Surrogate-model predictions for known or invented materials:

Task: estimate the ML-HSE06 + spin-orbit coupling result for the AlSb/GaSb0.125P0.875 interface (substrate: GaAs(110)) (remark: this method failed a lab check).
Answer: VBO (first layer relative to the second layer) 0.80 eV

Task: estimate the ML-DFT (r2SCAN) result for the (100) surface of Ti2Nb5Mo4 in C2/m, No. 12.
Answer: vacuum work function 3.85 eV

Q: What does ML-r²SCAN with HSE06 band edges give for Bi_As in BiAsO3 in P21212, No. 18 (growth conditions giving the lowest defect formation energy) (remark: further charges may be stable)?
A: The defect formation enthalpy with the Fermi energy at midgap is 0.53 eV.

Task: estimate the ML-DFT (r2SCAN) result for CaZnPb in P63/mmc, No. 194.
Answer: plasma energy ħω_p 1.95 eV

Task: estimate the ML-DFT (r2SCAN) result for NaAgSiF6 in P21212, No. 18.
Answer: hole effective mass 22.4 m₀

Task: estimate the ML-HSE06 + spin-orbit coupling result for the Ga0.25Al0.75P/ZnTe0.0625Se0.9375 interface (substrate: ZnSe0.9375Te0.0625(001)) (remark: this method failed a lab check).
Answer: CBO (second layer relative to the first layer) 0.20 eV

Q: What does ML-DFT (r2SCAN) give for amorphous Ni65Hf19Si16 (at.%) (remark: a learned potential made the glass)?
A: The dens. is 10.08 g/cm³.

Q: What does ML-r²SCAN+rVV10 give for Re(0001) on ScB2(10−11) (aluminium diboride structure) (remark: this method failed a lab check)?
A: The W_sep is 3.99 J/m².

Q: What does ML-DFT (r2SCAN) give for the (10-11) surface of BaTiP2S8 in P-3?
A: The surface formation energy is 0.25 J/m².

Task: estimate the ML-r²SCAN with HSE06 band edges result for Ag vacancy in AgNb4O9(AsO4) in Cmcm (remark: further charges may be stable).
Answer: trap level E_t − E_v (0/-1) 0.90 eV

Q: What does ML-r²SCAN+rVV10, quasi-harmonic to first order give for PrBO3 in Pnma?
A: The average linear CTE at room temperature (r2SCAN) is 11.1 ×10⁻⁶ K⁻¹.

Task: estimate the ML-DFT (r2SCAN) result for Y3GaCu6Ni2 in P-62m, No. 189.
Answer: predicted E_gap 0.00 eV

Task: estimate the ML-DFT (r2SCAN) result for an YAs contact to 6H-SiC(000-1).
Answer: specific interface energy γ_i 2.32 J/m²

Task: estimate the ML-r²SCAN+rVV10 result for Sr2In5SbS11 in P-3, No. 147.
Answer: direction-averaged phonon thermal conductivity of the isotopically pure crystal at room temperature from the Boltzmann transport equation with r2SCAN 0.79 W/m·K

Q: What does ML-hybrid DFT (HSE06) give for DyAg(Si2O4)(SO4)·H2O in C2/m, No. 12 (remark: 4f levels left out)?
A: The predicted E_gap is 4.99 eV.

Task: estimate the ML model of a dielectric-dependent hybrid + spin-orbit coupling result for the SrSnO3/Na0.5K0.5NbO3 interface (substrate: NaNbO3(001)) (remark: this method failed a lab check).
Answer: VBO (first layer relative to the second layer) -0.61 eV